Provenance: each value below was estimated by a machine-learned model emulating the named method, and none was calculated or measured. Some random noise has been added.

The table lists the surrogate HSE06 defect binding energy (pair and separate parts all uncharged, positive means bound) for an interstitial Cr atom directly beside substitutional Hf in Si as 1.06 eV.
Surrogate HSE06 | a pair of adjacent defects in SiGe, ordered as zinc blende (the real alloy is random) comprising the P-on-Si substitution and Re at a site normally held by Si | neutral-state binding energy | 1.5 eV
With the surrogate HSE06 functional, the total vacancy-dopant binding energy for a vacancy whose nearest neighbours include one C and one Ge in silicon (remark: all defects neutral) works out to 0.8 eV.
The total binding energy (energy released on assembling the neutral cluster from isolated neutral defects) that surrogate HSE06 assigns to the SnC2V cluster in Si (Fd-3m) is 1.99 eV.
For a complex of an interstitial Fe atom and one Bi atom in place of a host Si atom at nearest-neighbour separation in Si (Fd-3m) (remark: all defects neutral), the surrogate HSE06 pair binding energy is -0.1 eV.
In surrogate HSE06, the overall binding energy associated with a complex of one vacancy and one As and one N on adjoining lattice sites in silicon (remark: all defects neutral) is 4.54 eV.
At the surrogate HSE06 level, the trapping energy (energy released when the neutral cluster binds one more neutral interstitial) for the defect in Si (Fd-3m) made by adding an extra Zr atom between lattice sites to a vacancy whose nearest neighbours include four Be is 2.42 eV.
